Estimated by a model fitted to DFT

ML-predicted r2SCAN+rVV10 run on film of Rb2S (110) on InGaSb2 (100) [zincblende (110)] finished: W_sep = 0.5 J/m^2
ML-predicted r2SCAN+rVV10 run on film of AuSn4 (010) on bcc W (110) finished: W_sep = 2.8 J/m^2